| compound | theory | remark | work of separation per unit area [J/m²] |
|---|---|---|---|
| orthorhombic Hf3AlN (021)/rhombohedral CaCN2 (01-12) interface | ML-r2SCAN+rVV10 | this method failed a lab check | 1.26 |
| fcc Ni (110)/orthorhombic MgGeN2 (010) interface | ML-r2SCAN+rVV10 | this method failed a lab check | 2.47 |
| rhombohedral CaCN2 (11-20)/tetragonal AlInAs2 (100) [zincblende (110)] interface | ML-r2SCAN+rVV10 | this method failed a lab check | 0.99 |
| P213 PtAl(100) on F-43m GaN(111)A | ML-r2SCAN+rVV10 | this method failed a lab check | 3.25 |
| orthorhombic RuP2 (101)/cubic Laves phase MgCu2 (111) interface, fit 3 | ML-r2SCAN+rVV10 | this method failed a lab check | 2.98 |
| tetragonal NbAs (103)/hexagonal MoSe2 (0001) interface | ML-r2SCAN+rVV10 | this method failed a lab check | 0.38 |
| tetragonal Ni3P (100)/orthorhombic KO (110) interface, fit 4 | ML-r2SCAN+rVV10 | this method failed a lab check | 1.16 |
| CsCl-type HoRh (110)/cubic BaZrO3 (100) interface | ML-r2SCAN+rVV10 | this method failed a lab check | 1.79 |
| layered perovskite Ca3Ti2O7 (110)/orthorhombic Rh2O3 (100) interface | ML-r2SCAN+rVV10 | this method failed a lab check | 2.05 |
| body-centered cubic Li (100)/tetragonal Ba2SnO4 (001) interface | ML-r2SCAN+rVV10 | this method failed a lab check | 0.79 |
| hexagonal PdTe (10-10)/tetragonal SnO2 (100) interface | ML-r2SCAN+rVV10 | this method failed a lab check | 0.45 |
| rhombohedral Bi4Se3 (0001)/cubic K2SnCl6 (111) interface | ML-r2SCAN+rVV10 | this method failed a lab check | 0.23 |